| crystal | theory | unrelaxed work of separation [J/m²] |
|---|---|---|
| zirconium trisulfide monolayer on a tungsten (111) electrode | ML-r²SCAN+rVV10 | 5.23 |